According to ML-r2SCAN+rVV10, 1L-PbI₂ on a ZrSiS electrode has an unrelaxed work of separation W_sep of 0.23 J/m². At the ML-DFT (r2SCAN) level, SrBiO2(BrO3) (space group Cm) shows a static dielectric constant ε_0 of 13.1. At the ML-hybrid DFT (HSE06) level, SnGeS4 (space group Pban) shows a predicted band gap of 2.09 eV. At the ML-r2SCAN+rVV10 level, Ge₁₉As₈₁ glass (at.%) (remark: a learned potential made the glass) shows a mass density (ρ) of 4.84 g/cm3. At the ML-r2SCAN with HSE06's shift level, amorphous Zr34Hf25Sr22Ti19 oxide (remark: a learned potential made the glass; this method failed a lab check) shows a predicted optical band gap E_g from the Tauc plot of 4.60 eV. At the ML-r2SCAN+rVV10 level, the (110) surface of RbAlS2 (space group I-42d) shows an E_surf of 0.58 J/m². At the ML-r2SCAN with HSE06's shift level, GeO₂–MgO glass (91 mol% GeO₂, 9 mol% MgO) (remark: a learned potential made the glass; this method failed a lab check) shows a predicted optical band gap E_g from the Tauc plot of 4.51 eV. At the ML-HSE06+SOC level, the junction between InGaAs (87.5% In) and InAsP (68.75% P), strained to InP (001) (remark: this method failed a lab check) shows a valence band offset (In₀.₈₇₅Ga₀.₁₂₅As relative to InAs₀.₃₁₂₅P₀.₆₈₇₅) of 0.35 eV. According to ML-r2SCAN+rVV10, trigonal La₂OSe₂ (space group P3̄m1) has a conduction-band effective mass of 0.69 m0. At the ML-DFT (r2SCAN) level, the (210) surface plane of cubic NGa (space group Pm3̄m) shows an E_surf of 0.79 J/m². At the ML-DFT (r2SCAN) level, the (104̄) surface plane of monoclinic KCeP₄O₁₂ (space group P2₁/c) shows an E_surf of 0.53 J/m². According to ML-DFT (r2SCAN), the (101̄) surface plane of monoclinic LaGa₇B₈O₂₄ (space group P2₁) has an E_surf of 1.04 J/m². According to ML-r2SCAN with HSE06 band edges, the RhBi–InGaP₂ (110) interface (remark: this method failed a lab check) has a barrier height Φ_Bn of 0.94 eV. At the ML-r2SCAN+rVV10 level, the (100) surface plane of monoclinic yttrium cyanamide (space group C2/m) shows an IP of 5.67 eV. According to ML-r2SCAN+rVV10 with HSE06 band edges, a film of In (101) on Li-terminated LiAlO₂ (101) (γ-LiAlO2 structure) has a barrier height Φ_Bn of 2.37 eV. According to ML-DFT (r2SCAN), tetragonal InMoPdSbAs (space group P4/nmm) has a predicted band gap of 0.00 eV. At the ML-r2SCAN+rVV10 level, Pt3Sn(111) on TeO2(101) (paratellurite structure) (remark: this method failed a lab check) shows an ideal work of separation (W_sep) of 0.81 J/m². At the ML-DFT (r2SCAN) level, the (112) surface plane of orthorhombic LiPrGe₂ (space group Pnma) shows a WF of 3.64 eV. At the ML-DFT (r2SCAN) level, monoclinic Ca₈Co₃N₈ (space group C2/m) shows a compression modulus of 82 GPa. At the ML-r2SCAN with HSE06 band edges level, C_N in triclinic Sr₂CrN₃ (space group P1̄) (in the growth that favours it most) (remark: further charges may be stable) shows an E_form (E_F at midgap) of 0.84 eV. At the ML-DFT (r2SCAN) level, La2Ga3Al2 (space group Cmcm) shows a predicted band gap of 0.00 eV. At the ML-r2SCAN+rVV10 level, monoclinic YZr₁₃Sb₂Te₃P₆ (space group C2/m) shows a shear modulus of 65 GPa. At the ML-r2SCAN+rVV10 with HSE06 band edges level, the Mo₂C (101)/GaAs (110) contact (remark: this method failed a lab check) shows a barrier height Φ_Bn of 0.70 eV. According to ML-r2SCAN+rVV10, Al4As3NO16 (space group C2/c) has a shear modulus of 58 GPa. According to ML-DFT (r2SCAN), the Rh–Sr antisite pair in hexagonal SrRh₂ (space group P6/mmm) (charge: 0) has a formation energy of a pair of neighbouring anti-site defects of 4.38 eV. According to ML-hybrid DFT (HSE06), orthorhombic ordered Cd₀.₅Zn₀.₅P₂ (space group C222₁) has a predicted band gap of 1.88 eV. At the ML-HSE06+D3 level, orthorhombic Ca₃V₂Bi₆O₁₄ (space group I222) (remark: without LO-TO splitting) shows a highest phonon wavenumber at q = 0 (without LO–TO splitting) of 689 1/cm. According to ML-r2SCAN with HSE06 band edges, the Zr₃Ga₂–3C-SiC (100) interface (remark: this method failed a lab check) has a barrier height Φ_Bn of 0.40 eV. According to ML-r2SCAN+rVV10, tetragonal YSi₂ (001) on a SrS (100) substrate (remark: this method failed a lab check) has a separation work of 0.58 J/m². According to ML-r2SCAN+rVV10, SiO₂–Al₂O₃–B₂O₃ glass (80.2 mol% SiO₂, 12.6 mol% Al₂O₃, 7.2 mol% B₂O₃) (remark: a learned potential made the glass) has an E-modulus of 66 GPa. According to ML-r2SCAN with HSE06's shift, P₂O₅–TiO₂–Nb₂O₅–Bi₂O₃ glass (50.8 mol% P₂O₅, 30.5 mol% TiO₂, 13.6 mol% Nb₂O₅, 5.1 mol% Bi₂O₃) (remark: a learned potential made the glass; this method failed a lab check) has a predicted optical band gap E_g from the Tauc plot of 4.12 eV. According to ML-r2SCAN+rVV10, B10H10Sc2 (space group P21) has a predicted band gap of 0.59 eV.